# A fitted model's guesses for materials that may not exist

formula; space group; system; method; remark; result
Zr3Pd12Cd; P4/mmm; -; ML-DFT (r2SCAN); -; enthalpy of formation -0.7 eV atom⁻¹
ScNiIn; Pmma, No. 51; (001) slab; ML-DFT (r2SCAN); -; surface energy 1.3 J/m²
VGa21MoC4; P1, No. 1; -; ML-DFT (r2SCAN); -; plasma frequency 2.5 eV
La3NpO8; Cmcm, No. 63; -; ML-DFT (r2SCAN); -; optical dielectric constant 4.9
MgSc2Al2InCu2; Amm2, No. 38; -; ML-DFT (r2SCAN); -; modulus of rigidity (G) 54 GPa
Ni4O(PO4)2; P21/c; (100) surface, from the bulk band edges; ML-hybrid DFT (HSE06); -; ionization energy 7.9 eV
K5NaIn2NHS5; P1, No. 1; -; ML-DFT (r2SCAN); -; average electron effective mass 0.4 mₑ
yttrium phosphide (100) [Fm-3m] on top of zinc aluminum selenide (100) [I-4]; -; -; ML-r2SCAN+rVV10; this method failed a lab check; separation work 0.3 J/m²